RbPaWO6 (space group Imma) by ML-r²SCAN -> vibrational free energy at 100 K 54.5 meV atom⁻¹
CsNaSnF6 (space group Pbcn) by ML-r²SCAN -> vibrational free energy at 100 K 39.7 meV atom⁻¹
rhombohedral Cr₃FeBi₂Sb₂O₁₂ (space group R3) by ML-r2SCAN+U -> vibrational free energy at 100 K 62.2 meV atom⁻¹
MoS3 (space group P21/m) by ML-r2SCAN+rVV10 -> vibrational free energy at 100 K 47.7 meV atom⁻¹
orthorhombic ZnV₂O₄ (space group Fddd) by ML-r2SCAN+U -> vibrational free energy at 100 K 68.0 meV atom⁻¹
NaAl3As2Se2 (space group P-4m2) by ML-r²SCAN -> vibrational free energy at 100 K 34.5 meV atom⁻¹
Sc2Zn5Ga5Fe3O20 (space group P-1) by ML-r2SCAN+U -> vibrational free energy at 100 K 65.5 meV atom⁻¹
hexagonal SrMg₂InSb₃ (space group P6₃/mmc) by ML-r²SCAN -> vibrational free energy at 100 K 16.8 meV atom⁻¹
SrFe2S3 (space group Pmc21) by ML-r2SCAN+rVV10 -> vibrational free energy at 100 K 33.1 meV atom⁻¹
orthorhombic LiBaGdS₃ (space group Cmcm) by ML-r2SCAN+rVV10 -> vibrational free energy at 100 K 32.1 meV atom⁻¹
rhombohedral Ba₂Sc₂Se₅ (space group R3c) by ML-r²SCAN -> vibrational free energy at 100 K 17.6 meV atom⁻¹
hexagonal PdPt₃Sc₄O₁₄ (space group P6̄c2) by ML-r²SCAN -> vibrational free energy at 100 K 71.8 meV atom⁻¹
NaLi6SbO6 (space group R-3m) by ML-r²SCAN -> vibrational free energy at 100 K 75.8 meV atom⁻¹
tetragonal Ti₃In₅Ga₂Au₁₀ (space group P4/mbm) by ML-r²SCAN -> vibrational free energy at 100 K 8.6 meV atom⁻¹
orthorhombic YMg₂TaN₄ (space group Pmn2₁) by ML-r²SCAN -> vibrational free energy at 100 K 70.7 meV atom⁻¹
monoclinic ThH₂CAs₂O₆ (space group C2/m) by ML-r²SCAN -> vibrational free energy at 100 K 108.7 meV atom⁻¹